Surrogate-model predictions

Compound & Method & Remark & Work of separation W$_{sep}$ [J m⁻²] \\
\hline
hexagonal CdSe(11$\bar{2}$0) grown on cubic KBr(100) & ML-r2SCAN+rVV10 & - & 0.21 \\
I4/m Nb5Se4(100) on Pmc21 ScAlN2(010) [wurtzite (10-10)] & ML-r2SCAN+rVV10 & this method failed a lab check: work of separation & 1.15 \\
Pm-3m HoTl(100) on Fm-3m ErSb(100) & ML-r2SCAN+rVV10 & - & 1.8 \\
fluorite-type PtIn$_{2}$(110) grown on α-Al(100) & ML-r2SCAN+rVV10 & - & 1.94 \\
marcasite-type NiSb$_{2}$(010) grown on NaCl-type TbTe(100) & ML-r2SCAN+rVV10 & - & 1.05 \\
monoclinic NbTe$_{2}$(20$\bar{1}$) grown on rhombohedral Sb$_{2}$Te$_{2}$Se(0001) & ML-r2SCAN+rVV10 & this method failed a lab check: work of separation & 0.28 \\
monoclinic Ni$_{3}$Sn$_{4}$(001) grown on rhombohedral Ti$_{8}$C$_{5}$(01$\bar{1}$2) & ML-r2SCAN+rVV10 & - & 2.39 \\
β-Ta$_{2}$N(10$\bar{1}$0) grown on cubic TaIr$_{3}$(110) & ML-r2SCAN+rVV10 & - & 4.99 \\
cubic AlAs(110) grown on tetragonal AgAlS$_{2}$(101) & ML-r2SCAN+rVV10 & - & 0.71 \\
monoclinic PbTi$_{3}$O$_{7}$(001) grown on rhombohedral Ba$_{2}$NF(0001) & ML-r2SCAN+rVV10 & - & 1.35 \\
cubic ZrRu(110) grown on tetragonal Ba$_{2}$ZrO$_{4}$(001) & ML-r2SCAN+rVV10 & this method failed a lab check: work of separation & 1.22 \\
bct In(101) grown on orthorhombic P$_{2}$O$_{5}$(100) & ML-r2SCAN+rVV10 & this method failed a lab check: work of separation & 0.22 \\